## KV2SbO8 (space group P-4), (001) surface, from the bulk band edges
ML-DFT-HSE06 results
ionisation energy: 7.15 eV